Estimates, from a fitted model

# ML-estimated band gap energy [eV]; ML-estimated Debye temperature θ_D [K]
orthorhombic Tl2SiSe3 (Cmc2_1, No. 36) = 1.76 127
Cu0.98Cd0.02Br = 3.00 162
In0.02Ga0.98Sb = 0.67 267
Li0.61Na0.39AsSe2 = 1.48 202
hexagonal Be3Al2Ge6O18 (P6/mcc, No. 192) = 6.66 605
BiSe0.35S0.65I = 1.37 133
Mg5Ta4O15 = 4.75 483
DyTmO3 = 5.68 402
barium cuprate = 1.38 326
Sc4GaAgSe8 = 1.26 237
Cs2SnBr1.3Cl4.7 = 4.08 128
Sr3C2N4 = 3.85 299
Co0.95Mn0.05Cl2 = 3.85 211
K3Pr(AsS4)2 = 2.27 201
CsAs5PbO9 = 3.07 226
ZrFe0.17Se1.92O0.08 (P-3m1) = 0.46 234